Re3Lu on amorphous ZrO2 by ML-r2SCAN meta-GGA (remark: a learned potential made the glass; this method failed a lab check) -> EWF 3.66 eV
PbHf₂O₆ (space group C2/m, monoclinic), Pb and Hf on each other's sites, charge: 0 by ML-r2SCAN meta-GGA -> ΔE for site exchange of a nearby atom pair 0.96 eV
bilayer InGaS₃ by ML-r2SCAN+rVV10 (remark: this method failed a lab check) -> separation energy per unit area 0.259 J m-2
Y₃Rh₂Pd (space group P-4m2, tetragonal) by ML-r2SCAN meta-GGA -> intraband plasma frequency 4.77 eV
Hf₄CTe₅ (space group C2/m, monoclinic) by ML-HSE06 hybrid DFT -> estimated band-gap energy 0.00 eV
Na₂O(110) (antifluorite type)/Ag(111) interface by ML-r2SCAN+rVV10 (remark: this method failed a lab check) -> interface separation energy 0.87 J m-2
AuSn(10-10) (P6₃/mmc) on top of Pt₂B(0001) (P6₃/mmc) by ML-r2SCAN+rVV10 (remark: this method failed a lab check) -> work of separation per unit area 2.53 J m-2
PbO(001) (litharge type)/Mo(110) interface by ML-r2SCAN+rVV10 (remark: this method failed a lab check) -> interface separation energy 1.04 J m-2
LaYGaP3 (space group C2/m), (001) surface by ML-r2SCAN+rVV10 -> surface energy γ 0.87 J m-2
NbTi (space group Pm-3m) by ML-r2SCAN meta-GGA -> bulk resistivity at room temperature 43.1 μΩ·cm
C12H10O16Y2 (space group P-1) by ML-r2SCAN+rVV10 -> bulk modulus B_0 44.3 GPa
MnNbCl₆ (space group P-31c, trigonal) by ML-r2SCAN+U+rVV10 -> estimated band-gap energy 0.68 eV
Mg₂Ti₃O₈ (space group C2/m, monoclinic) by ML-r2SCAN+U, with HSE06's ε∞ -> static dielectric constant 44.4
(0001)-oriented BaCu₂Ga surface (space group R-3m, rhombohedral) by ML-r2SCAN+rVV10 -> surface energy γ 0.86 J m-2
amorphous Ge₂₈Si₁₉Te₅₃ by ML-r2SCAN+rVV10 (remark: a learned potential made the glass) -> ρ 4.87 g/cm³
Ba3ZnAgBiAu17 (space group P3m1) by ML-r2SCAN meta-GGA -> intraband plasma frequency 3.32 eV
single-layer BiOCl/Tl(0001) interface by ML-r2SCAN+rVV10 with HSE06 band edges (remark: this method failed a lab check) -> n-type Schottky barrier -0.42 eV
OsSiS (space group Pmn21) by ML-r2SCAN and r2SCAN+rVV10 -> electronic contribution to the dielectric constant 15.2
HgBeTe2 (space group P42/m) by ML-r2SCAN+rVV10 -> estimated band-gap energy 1.56 eV
GeSbSe (space group Cmm2, orthorhombic), neutral V(Sb) center, under antimony-rich conditions by ML-r2SCAN+rVV10 -> defect formation energy 1.19 eV
Y₆ZrTiSb₂Pt₂ (space group P3m1, trigonal) by ML-r2SCAN+rVV10 -> enthalpy of formation -0.89 eV per atom
RbK₅Be₈O₁₁ (space group P-1, triclinic) by ML-r2SCAN meta-GGA (remark: without LO-TO splitting) -> maximum zone-center phonon frequency (no LO-TO splitting) 1133 cm⁻¹
Mo₅OsGaSi (space group P4mm, tetragonal) by ML-r2SCAN meta-GGA -> intraband plasma frequency 4.10 eV
Al₄ZrO₈ (space group C2/m, monoclinic) by ML-HSE06 hybrid DFT -> electronic contribution to the dielectric constant 3.07
Ag₂MgSnS₄ (space group P-42m, tetragonal) by ML-r2SCAN+rVV10 -> static dielectric constant 8.4
GaGeAsSe (space group P1, triclinic) by ML-r2SCAN meta-GGA (remark: without LO-TO splitting) -> maximum zone-center phonon frequency (no LO-TO splitting) 289 cm⁻¹
(100)-oriented KNpO₃ surface (space group P4₂/mbc, tetragonal) by ML-r2SCAN meta-GGA -> surface energy γ 0.60 J m-2
Ba2YBiO6 (space group Fm-3m) by ML-r2SCAN meta-GGA -> m_h 2.21 m_e
Be₂Mn₃O₈ (space group R-3m, rhombohedral) by ML-r2SCAN meta-GGA -> electronic part of the relative permittivity at the r²SCAN level 6.29
SrNiRhGa₂ (space group I-4m2, tetragonal) by ML-r2SCAN meta-GGA -> estimated band-gap energy 0.00 eV
Rb₅BiMo₄O₁₆ (space group C2/c, monoclinic), Bi(Rb) center, growth conditions most conducive to defect formation by ML-r2SCAN with HSE06 band edges (remark: further charges may be stable) -> formation energy ΔE_f with the Fermi level at the center of the bandgap -0.33 eV
Sn₃MgV₄O₁₄ (space group P-1, triclinic) by ML-r2SCAN meta-GGA -> m_h 3.6 m_e